According to ML-HSE06+D3, IrTe6I3 (R-3c) has a net spin moment of 0.00 μB/atom.
According to ML-r2SCAN, BAl3As4 (P-43m) has a Debye temperature Θ_D based on the mean phonon frequency ⟨ω⟩ of 530 K.